1. RaLaCuS₃ (space group Cmcm): ML-DFT-r2SCAN electron effective mass 0.67 m_0
2. Na₃HoCl₆ (space group P2₁/c): ML-r2SCAN+rVV10 electron effective mass 6.0 m_0
3. C₁₆H₁₅ClN₂O₂ (space group Pm): ML-r2SCAN+rVV10 electron effective mass 6.3 m_0
4. Hf₈SnTe₇Se₃₂ (space group C2/m): ML-DFT-r2SCAN electron effective mass 0.39 m_0
5. C₉H₁₂FN (space group P1̄): ML-r2SCAN+rVV10 electron effective mass 5.1 m_0
6. CsLiTlAs (space group R3m): ML-r2SCAN+rVV10 electron effective mass 0.41 m_0
7. K₂Ca₂BiSb (space group P4mm): ML-r2SCAN+rVV10 electron effective mass 0.28 m_0
8. InTl₂AsCl₆ (space group P2₁/c): ML-r2SCAN+rVV10 electron effective mass 0.53 m_0
9. Ba₂Li₆ZnF₁₂ (space group R3̄c): ML-DFT-r2SCAN electron effective mass 0.67 m_0
10. Li2InGaTe4 (space group I-4): ML-r2SCAN+rVV10 electron effective mass 0.51 m_0
11. Rb₄Zr₂Cu₃N₂Cl₁₂ (space group P1̄): ML-r2SCAN+rVV10 electron effective mass 14.1 m_0
12. CsCaUBr₆ (space group P3̄1c): ML-r2SCAN+U electron effective mass 8.0 m_0
13. Tl5InO4 (space group C2/m): ML-r2SCAN+rVV10 electron effective mass 0.30 m_0
14. BiInAlS₄ (space group P4/nnc): ML-r2SCAN+rVV10 electron effective mass 1.41 m_0
15. LaAg2VO5 (space group I4/mcm): ML-DFT-r2SCAN electron effective mass 1.25 m_0
16. CaNiVO(PO₄)₂ (space group Pnma): ML-r2SCAN+U electron effective mass 11.8 m_0